1. IrO3 (R-3c), O migration by the vacancy mechanism, path: the easiest: ML-r²SCAN on a learned potential's paths diffusion energy barrier 1.66 eV
2. Cu2ZnTeO6 (R3m), tellurium vacancy hopping, ion charge: 3, path: the easiest: ML-r²SCAN on a learned potential's paths diffusion energy barrier 2.22 eV
3. GdTaO4 (C2/c), O migration by the vacancy mechanism, charge: -2, path: the easiest: ML-HSE06 on a learned potential's paths diffusion energy barrier 0.67 eV
4. Li2ZnSiSe4 (I-42m), silicon vacancy hopping, ion charge: 2, path: the easiest: ML-r²SCAN+rVV10 on a learned potential's paths diffusion energy barrier 1.30 eV
5. V2CoC (P6_3/mmc), diffusion of interstitial cobalt, path: the easiest: ML-r²SCAN on a learned potential's paths diffusion energy barrier 0.58 eV
6. C3H7NO2S (P2_1/c), carbon vacancy hopping, ion charge: 2, path: the easiest: ML-r²SCAN on a learned potential's paths diffusion energy barrier 1.09 eV
7. Sr2NiS3 (Pnma), Ni migration by the vacancy mechanism, charge: 2, path: the easiest: ML-HSE06 on a learned potential's paths diffusion energy barrier 1.22 eV
8. InP (Imm2), indium vacancy hopping, ion charge: 3, path: the easiest: ML-r²SCAN+rVV10 on a learned potential's paths diffusion energy barrier 1.41 eV